Estimates for ideal, clean interfaces

Crystal & Functional & Work of separation [J/m²] \\
\hline
tetragonal Mo$_2$N(001)/orthorhombic YGe(001) interface & estimated r2SCAN+rVV10 & 2.28 \\